| formula | symmetry | functional | elastic stiffness C44 [GPa] |
|---|---|---|---|
| EuZr5Hg2H14 | P-31m | ML-r2SCAN | 32.1 |
| ordered Ba$_{0.5}$Sr$_{0.5}$Zn$_3$Rh | Ibam | ML-r2SCAN | 23.2 |
| In7GaNi36Ru4 | P4/mbm | ML-r2SCAN | 110.3 |
| Ni$_6$GeAsPd$_4$ | R$\bar{3}$m | ML-r2SCAN | 45.5 |
| SrP$_2$F$_8$ | C2/m | ML-r²SCAN+rVV10 | 9.7 |
| MoAg$_5$CoLiRb$_2$F$_{14}$ | Cm | ML-r²SCAN+U | 12.0 |
| InPt3Si | I4mm | ML-r2SCAN | 46.3 |
| BiNiVO5 | P21/c | ML-r2SCAN | 46.3 |
| Zn3MoO6 | R3 | ML-r2SCAN | 39.6 |
| Sn$_3$Ni$_8$EuCa$_3$As$_5$ | Pmc2$_1$ | ML-r2SCAN | 44.2 |
| InMnTiHf | P4mm | ML-r2SCAN | 62.2 |
| Sr3Mn3Fe3SnGe6Rh3 | P3m1 | ML-r2SCAN | 43.9 |
| Al$_3$Pt$_4$Ca$_2$Ge | P$\bar{4}$m2 | ML-r2SCAN | 38.4 |
| ordered YGe$_{0.5}$Si$_{0.5}$ | C2/m | ML-r2SCAN | 72.6 |
| ZnFeBi2O5 | P1 | ML-r2SCAN | 25.2 |
| BiAl2Rh2 | #12 | ML-r²SCAN+rVV10 | 52.8 |
| NiSc$_2$As | Cmcm | ML-r2SCAN | 54.1 |
| ordered Hf$_{1.5}$Ti$_{1.5}$In | Pmmm | ML-r2SCAN | 86.9 |
| Ta3W4Zn | P4/mmm | ML-r2SCAN | 88.1 |
| Ga$_2$Sr$_3$P$_4$ | Pnnm | ML-r²SCAN+rVV10 | 36.6 |
| In$_4$MgSb$_2$ | Cmmm | ML-r²SCAN+rVV10 | 5.6 |
| La2PtCu2 | C2/m | ML-r2SCAN | 20.9 |
| Ga$_8$Sc$_9$Hf$_3$P$_2$ | I4mm | ML-r2SCAN | 61.7 |
| AlAu$_3$Ca$_2$ | Fmmm | ML-r2SCAN | 20.3 |